Estimates for ideal, clean interfaces

P6/mmm YSi2(11-20) on Cccm SrGa2Te4(010) / ML-r2SCAN+rVV10 (remark: this method failed a lab check: work of separation) / work of interfacial separation: 0.53 J m-2
cubic zirconium nitride (100)/gallium selenide (0001) (P-6m2) interface / ML-r2SCAN+rVV10 (remark: this method failed a lab check: work of separation) / work of interfacial separation: 0.93 J m-2
tetragonal copper(I) sulfide (102)/rhombohedral RbHoO<sub>2</sub>(10-14) interface / ML-r2SCAN+rVV10 / work of interfacial separation: 0.77 J m-2
hexagonal lutetium(0001)/orthorhombic cobalt monoboride (001) interface / ML-r2SCAN+rVV10 / work of interfacial separation: 4.45 J m-2
Be(0001) on TiSi(210) (FeB structure) / ML-r2SCAN+rVV10 (remark: this method has passed no lab check, and failed one on pairs that react) / work of separation (WoS): 2.66 J m-2
hexagonal hafnium diboride (10-11)/cubic silicon(110) interface / ML-r2SCAN+rVV10 (remark: this method failed a lab check: work of separation) / work of interfacial separation: 2.82 J m-2
I41/amd NbBO4(110) on I41/amd TiO2(101) / ML-r2SCAN+rVV10 / work of interfacial separation: 0.56 J m-2
cubic LaRu<sub>2</sub>(110)/cubic TbMg(110) interface / ML-r2SCAN+rVV10 / work of interfacial separation: 3.07 J m-2
tetragonal dihafnium silicide (101)/cubic aluminum(100) interface / ML-r2SCAN+rVV10 / work of interfacial separation: 2.94 J m-2
trigonal magnesium iodide (0001)/tetragonal Sr<sub>4</sub>As<sub>2</sub>O(101) interface / ML-r2SCAN+rVV10 / work of interfacial separation: 0.29 J m-2
cubic thorium mononitride (111)/cubic rhodium(111) interface / ML-r2SCAN+rVV10 / work of interfacial separation: 5.3 J m-2
interface between tungsten(110) and yttrium orthovanadate (100) (zircon structure) / ML-r2SCAN+rVV10 (remark: this method failed a lab check: a work of adhesion's change between two substrates) / work of separation (WoS): 1.4 J m-2
hexagonal carbon(0001)/tetragonal molybdenum monoboride (001) interface / ML-r2SCAN+rVV10 / work of interfacial separation: 0.41 J m-2
hexagonal CoSn(0001)/cubic carbon(110) interface / ML-r2SCAN+rVV10 (remark: this method failed a lab check: work of separation) / work of interfacial separation: 4.45 J m-2
orthorhombic Cr<sub>3</sub>C(010)/tetragonal copper aluminum diselenide (101) interface / ML-r2SCAN+rVV10 (remark: this method failed a lab check: work of separation) / work of interfacial separation: 2.97 J m-2
cubic thorium(111)/tetragonal cobalt distannide (100) interface / ML-r2SCAN+rVV10 / work of interfacial separation: 2.61 J m-2